Estimated by a model fitted to DFT

Q: What does ML-predicted HSE06 give for zinc incorporated on the indium sublattice neighboring an indium vacancy in c-diindium trioxide (remark: shallow levels aren't counted)?
A: The (+/0) thermodynamic transition level above the valence band edge is 1.03 eV.

Task: estimate the ML-predicted HSE06 result for gold incorporated on the silicon sublattice neighboring beryllium incorporated on the carbon sublattice in 4H-carborundum.
Answer: binding energy of the complex (energy cost of separating the pair) for EF = Ev + Eg/2 1.36 eV

Q: What does ML-estimated r2SCAN give for C migration by the interstitial mechanism in SiO2 in P3221 (α-quartz, charge +2)?
A: The migration barrier is 1.62 eV.

Q: What does ML-HSE06 give for carbon incorporated on the arsenic sublattice neighboring fluorine in an interstitial position in GaAs (gallium monoarsenide) (remark: shallow levels aren't counted)?
A: The (0/2-) thermodynamic transition level above the valence band edge is 0.76 eV.